formula & space group & method & bulk resistivity × electron mean free path [×10⁻¹⁶ Ω m²] \\
\hline
TaAu2 & Cmcm & ML-r2SCAN & 18 \\
Y$_3$Ir$_3$In$_2$Mn & Amm2 & ML-r2SCAN & 25 \\
Hf$_3$Ru$_5$B$_2$ & P4/mbm & ML-r2SCAN & 16 \\
LaV$_4$Ge$_2$ & Pnma & ML-r2SCAN & 36 \\